1. CoGe(100)/As2O5(101) contact: ML-r2SCAN+rVV10 with HSE06 band edges (remark: this method failed a lab check) n-type Schottky barrier 0.53 eV
2. P4/mmm CuAu(101) on R-3m RbLuSe2(0001), fit 2: ML-r2SCAN+rVV10 with HSE06 band edges (remark: this method failed a lab check) n-type Schottky barrier 2.66 eV
3. NbGa3(001)/SiC2N4(110) contact: ML-r2SCAN+rVV10 with HSE06 band edges (remark: this method failed a lab check) n-type Schottky barrier 2.85 eV
4. CuAl2(110)/BaZrO3(100) contact: ML-r2SCAN+rVV10 with HSE06 band edges (remark: this method failed a lab check) n-type Schottky barrier 0.72 eV
5. P4/mbm Ta3B2(111) on Fm-3m RbF(100): ML-r2SCAN+rVV10 with HSE06 band edges (remark: this method failed a lab check) n-type Schottky barrier 1.07 eV
6. MnGa(001)/cubic C(100) contact, fit 3: ML-r2SCAN+rVV10 with HSE06 band edges (remark: this method failed a lab check) n-type Schottky barrier 4.31 eV
7. TaSb2(20-1)/CoAsS(010) contact: ML-r2SCAN+rVV10 with HSE06 band edges (remark: this method failed a lab check) n-type Schottky barrier 0.76 eV
8. MgCu2(111)/AlSb(110) contact: ML-r2SCAN+rVV10 with HSE06 band edges (remark: this method failed a lab check) n-type Schottky barrier 0.90 eV